| Formula | Functional | Remark | ΔVt [V] |
|---|---|---|---|
| amorphous SiO2/HfO2 interface modified by an oxide layer of 50 at.% Rb and 50 at.% Y on a cation basis | ML-r2SCAN meta-GGA | a learned potential made the glass; this method failed a lab check; the HfO2 is largely crystalline | -1.264 |
| a-SiO2/germanium oxide/a-HfO2 heterostructure with an interlayer cation sheet density of 10.9×10¹⁴ cm⁻² | ML-r2SCAN meta-GGA | a learned potential made the glass; this method failed a lab check; the HfO2 is largely crystalline | -0.060 |
| amorphous SiO2/HfO2 interface modified by an oxide layer of 50 at.% Ta and 50 at.% Ra on a cation basis | ML-r2SCAN meta-GGA | a learned potential made the glass; this method failed a lab check; the HfO2 is largely crystalline | -0.761 |
| amorphous SiO2/HfO2 interface modified by an oxide layer of 75 at.% Ac and 25 at.% Li on a cation basis | ML-r2SCAN meta-GGA | a learned potential made the glass; this method failed a lab check; the HfO2 is largely crystalline | -0.701 |
| amorphous SiO2/HfO2 interface modified by an oxide layer of 75 at.% La and 25 at.% Ga on a cation basis | ML-r2SCAN meta-GGA | a learned potential made the glass; this method failed a lab check; the HfO2 is largely crystalline | -0.517 |
| amorphous SiO2/HfO2 interface modified by an oxide layer of 75 at.% W and 25 at.% Ho on a cation basis | ML-r2SCAN meta-GGA | a learned potential made the glass; this method failed a lab check; the HfO2 is largely crystalline | -0.181 |
| amorphous SiO2/HfO2 with an oxide layer of 75% Ge and 25% Nb | ML-r2SCAN meta-GGA | a learned potential made the glass; this method failed a lab check; the HfO2 is largely crystalline | -0.105 |
| amorphous SiO2/HfO2 interface modified by an oxide layer of 50 at.% Cs and 50 at.% Y on a cation basis | ML-r2SCAN meta-GGA | a learned potential made the glass; this method failed a lab check; the HfO2 is largely crystalline | -1.211 |
| amorphous SiO2/HfO2 with an oxide layer of Zr | ML-r2SCAN meta-GGA | a learned potential made the glass; this method failed a lab check; the HfO2 is largely crystalline | -0.091 |
| amorphous SiO2/HfO2 with an oxide layer of 75% Ti and 25% Sn | ML-r2SCAN meta-GGA | a learned potential made the glass; this method failed a lab check; the HfO2 is largely crystalline | -0.130 |
| a-SiO2/BO_x/a-HfO2 | ML-r2SCAN meta-GGA | a learned potential made the glass; this method failed a lab check; the HfO2 is largely crystalline | -0.140 |
| amorphous SiO2/HfO2 interface modified by an oxide layer of 75 at.% Cs and 25 at.% W on a cation basis | ML-r2SCAN meta-GGA | a learned potential made the glass; this method failed a lab check; the HfO2 is largely crystalline | -1.724 |
| amorphous SiO2/HfO2 with an oxide layer of 50% Mo and 50% Y | ML-r2SCAN meta-GGA | a learned potential made the glass; this method failed a lab check; the HfO2 is largely crystalline | -0.257 |
| amorphous SiO2/HfO2 interface modified by an oxide layer of 50 at.% Sc and 50 at.% Ti on a cation basis | ML-r2SCAN meta-GGA | a learned potential made the glass; this method failed a lab check; the HfO2 is largely crystalline | -0.070 |
| amorphous SiO2/HfO2 interface modified by an oxide layer of 50 at.% Mo and 50 at.% Ge on a cation basis | ML-r2SCAN meta-GGA | a learned potential made the glass; this method failed a lab check; the HfO2 is largely crystalline | -0.181 |
| amorphous SiO2/HfO2 with an oxide layer of 75% Pa and 25% Mo | ML-r2SCAN meta-GGA | a learned potential made the glass; this method failed a lab check; the HfO2 is largely crystalline | -0.260 |
| amorphous SiO2/HfO2 interface modified by an oxide layer of 75 at.% Zr and 25 at.% Po on a cation basis | ML-r2SCAN meta-GGA | a learned potential made the glass; this method failed a lab check; the HfO2 is largely crystalline | -0.532 |
| amorphous SiO2/HfO2 interface modified by an oxide layer of 75 at.% Ce and 25 at.% P on a cation basis | ML-r2SCAN meta-GGA | a learned potential made the glass; this method failed a lab check; the HfO2 is largely crystalline | -0.562 |
| amorphous SiO2/HfO2 interface modified by an oxide layer of 75 at.% V and 25 at.% Li on a cation basis | ML-r2SCAN meta-GGA | a learned potential made the glass; this method failed a lab check; the HfO2 is largely crystalline | -0.522 |
| amorphous SiO2/HfO2 interface modified by an oxide layer of 75 at.% Sn and 25 at.% Al on a cation basis | ML-r2SCAN meta-GGA | a learned potential made the glass; this method failed a lab check; the HfO2 is largely crystalline | 0.023 |
| amorphous SiO2/HfO2 interface modified by an oxide layer of 75 at.% Dy and 25 at.% Ge on a cation basis | ML-r2SCAN meta-GGA | a learned potential made the glass; this method failed a lab check; the HfO2 is largely crystalline | -0.312 |
| amorphous SiO2/HfO2 interface modified by an oxide layer of 75 at.% Lu and 25 at.% In on a cation basis | ML-r2SCAN meta-GGA | a learned potential made the glass; this method failed a lab check; the HfO2 is largely crystalline | -0.193 |
| amorphous SiO2/HfO2 with an oxide layer of 50% Ac and 50% Y | ML-r2SCAN meta-GGA | a learned potential made the glass; this method failed a lab check; the HfO2 is largely crystalline | -0.519 |
| amorphous SiO2/HfO2 interface modified by an oxide layer of 75 at.% Ca and 25 at.% Sn on a cation basis | ML-r2SCAN meta-GGA | a learned potential made the glass; this method failed a lab check; the HfO2 is largely crystalline | -0.691 |